These calculated values have been blurred a little, so none is exact

approximate HSE06 predicts that La on Ca's site next to O on F's site in fluorite CaF2 has a binding energy, neutral complex from neutral partners of 6.07 eV.